Calculated results with some random noise added

formula  symmetry  case  method  remark  result
monoclinic ZrO2  -  Ta-on-Zr substitution in the first coordination shell of the Zr monovacancy  approximate HSE06  the host may rearrange around Ta_Zr–v_Zr(+1); the host may rearrange around Ta_Zr–v_Zr(0)  +1/0 thermodynamic level (from VBM) 2.16 eV
zinc-blende GaP  -  nearest-neighbor pair of a H_i interstitial and Cd substituting for Ga  approximate HSE06  -  0/-2 level relative to the VBM 1.94 eV
monoclinic HfO2  -  Mg on the Hf sublattice and a single Mg atom replacing Hf side by side  approximate HSE06  the host may rearrange around Mg_Hf–Mg_Hf(0); the host may rearrange around Mg_Hf–Mg_Hf(-1)  transition level above valence band (0/-1) 0.85 eV
α-quartz SiO2  -  nearest-neighbour configuration of one F atom in place of a host O atom and F substituting for O  approximate HSE06  -  transition level above valence band (+2/0) 4.3 eV
wurtzite AlN  P63mc  Si on Al's site next to Zr on Al's site  approximate HSE06  -  transition level for +2/+1 relative to the VBM 3.55 eV
zinc-blende ZnTe  -  first-neighbour pair formed by an interstitial H atom and a vacancy left by a missing Zn atom  approximate HSE06  -  thermodynamic charge transition level (0/-1) from the valence band 0.36 eV
bulk hexagonal BN  -  N_B-V_B complex  approximate HSE06  -  +1/0 level relative to the VBM 2.15 eV
4H-SiC  -  C_Si-F_C complex  approximate HSE06  -  transition level for -1/-3 relative to the VBM 3.02 eV
zinc-blende GaAs  -  magnesium atom occupying a gallium site paired with a gallium vacancy  approximate HSE06  Mg_Ga–v_Ga(0) can rearrange into a lower defect; the host may rearrange around Mg_Ga–v_Ga(0); Mg_Ga–v_Ga can rearrange into a lower defect  0/-2 level relative to the VBM 0.75 eV
θ-Al2O3  -  Hf-on-Al substitution in the first coordination shell of a single Al vacancy  approximate HSE06  -  E(0/-1) − E_VBM 1.44 eV
wurtzite GaN  -  Li on Ga's site next to O on N's site  approximate HSE06  -  ε(0/-1) − E_V 0.59 eV
hexagonal La2O3  -  Y on La's site next to Y on La's site  approximate HSE06  -  (0/-1) level measured from the valence band maximum 5 eV